# Surrogate-model predictions for known or invented materials

amorphous Zr59Nb41 oxide / ML-r²SCAN (remark: a learned potential made the glass) / zero-frequency dielectric constant: 24
CuAu₁₁ [#8], (201) facet / ML-r²SCAN / surface energy σ: 1.0 J/m2
BaSr₂Pd₂ [#36] / ML-r2SCAN+rVV10 / E_f: -0.5 eV atom⁻¹
Cd(0001) on MoC(10−10) (tungsten carbide structure) / ML-r2SCAN+rVV10 (remark: this method failed a lab check) / work of separation: 1.7 J/m2
MgMoO4 [C2/m], interstitial H / an ML model of the study of a defect (r2SCAN, against HSE06's band edges) (remark: further charges may be stable) / defect formation enthalpy at mid-gap EF under the growth conditions most favourable to the defect: 0.4 eV
Ni₂CrSe₆ [#2] / ML-r²SCAN / E_f: -0.4 eV atom⁻¹
Pr₆IrO₁₂ [#148] / ML-r²SCAN / optical dielectric constant calculated with r2SCAN: 5.2
Ge [#166], dilute Ag impurity / ML-r2SCAN+rVV10 / heat of solution with respect to the pure elemental solute: 1.6 eV
PbTi₀.₅Ge₀.₅O₃/Ba₀.₅Ca₀.₅GeO₃ (substrate: SrTiO₃(001)) / an ML model of a dielectric-dependent hybrid + spin-orbit coupling (remark: this method failed a lab check) / VBM of PbTi₀.₅Ge₀.₅O₃ relative to Ba₀.₅Ca₀.₅GeO₃: 1.0 eV
LaMnZn4In2Au6 [P21/m] / ML-r²SCAN / bulk modulus B: 98 GPa
C16H13NO [P-1] / ML-r2SCAN+rVV10, averaged at 300 K / average effective mass of holes: 8 m_e
Hf₃P₂N₄O₂₁ [#19] / ML-r2SCAN+rVV10 / E_f: -1.9 eV atom⁻¹
NaF(001) (rock salt type)/Cu(111) interface / ML-r2SCAN+rVV10 with HSE06 band edges / Ec − EF at the interface: 4.3 eV
K₂NaPaTe₄ [#10] / ML-r2SCAN+rVV10 / E_f: -1.2 eV atom⁻¹
Na₃GaP₂ [#72], (010) facet / ML-r2SCAN+rVV10 / ionization potential (IP): 2.9 eV
In₀.₅₆₂₅Al₀.₄₃₇₅As₀.₈₇₅P₀.₁₂₅/In₀.₃₁₂₅Ga₀.₆₈₇₅As (substrate: InP(001)) / ML-HSE06 + spin-orbit coupling (remark: this method failed a lab check) / VBM of In₀.₅₆₂₅Al₀.₄₃₇₅As₀.₈₇₅P₀.₁₂₅ relative to In₀.₃₁₂₅Ga₀.₆₈₇₅As: -0.4 eV
Re(0001) on GaN(11−20) (wurtzite structure) / ML-r2SCAN+rVV10 (remark: this method failed a lab check) / work of separation: 2.4 J/m2
BaMnSbF [#129] / ML-PBEsol+U (remark: without LO-TO splitting) / highest phonon wavenumber at q = 0 (without LO–TO splitting): 239 cm^-1
HfSb2O7 [P2/m] / ML-r²SCAN / bulk modulus B: 181 GPa
SiO₂/HfO₂ (amorphous, oxide dipole layer with Dy/Ge = 75/25) / ML-r²SCAN (remark: a learned potential made the glass; this method failed a lab check; the HfO2 is largely crystalline) / change in threshold voltage: -0.31 V
PbHfO₃/PbZrO₃ (substrate: KTaO₃(001)) / an ML model of a dielectric-dependent hybrid + spin-orbit coupling (remark: this method failed a lab check) / CBM of PbZrO₃ relative to PbHfO₃: 0.2 eV
SrCl₂(111) (Fm-3m)/GeO₂(100) (P4₂/mnm) interface / ML-r2SCAN+rVV10 with HSE06 band edges / VBM of SrCl₂ relative to GeO₂: 1.1 eV
Sr₂Hf₃O₈ [#12] / ML-HSE06 / high-frequency dielectric constant ε∞: 3.4
C₁₄H₁₁IN₂S [#2], (001) facet, from the bulk band edges / ML-r2SCAN+rVV10 / ionization potential (IP): 5.3 eV
Cu₂GaBS₄ [#82], P atom occupying a B lattice site (P_B) / ML-r2SCAN with HSE06 band edges (remark: further charges may be stable) / charge-state transition level (0/-1) referenced to the VBM: 2.1 eV
Zr2GeTe2 [P4/nmm] / ML-r²SCAN / shear modulus G: 26 GPa
amorphous Au50Y27Si23 oxide / an ML model of a learned potential / density: 4.8 g/cm^3
amorphous Zn79Ti21 oxynitride with 14% N / ML-r2SCAN with HSE06's shift (remark: a learned potential made the glass; this method failed a lab check) / predicted Tauc bandgap Eg: 3.0 eV
LiScSiO₄ [#62], 300 K / ML-r²SCAN / lattice thermal conductivity without isotope scattering: 5 W/(m K)
SiO₂/HfO₂ (amorphous, oxide dipole layer with Yb/Lu = 75/25) / ML-r²SCAN (remark: a learned potential made the glass; this method failed a lab check; the HfO2 is largely crystalline) / change in threshold voltage: -0.26 V
monolayer ZrS2 on VSe2 / ML-r2SCAN+rVV10 with HSE06 band edges (remark: this method failed a lab check) / Ec − EF at the interface: 0.3 eV
ZrTi₇Ni₅ [#44] / ML-r²SCAN / E_f: -0.3 eV atom⁻¹